# Approximate values from a learned model for materials that may not exist

| Formula | Theory | Remark | Formation energy [eV/atom] |
|---|---|---|---|
| Co-Zr-Si metallic glass (12 at.% Zr and 8 at.% Si, balance Co) | ML-r²SCAN | a learned potential made the glass | -0.06 |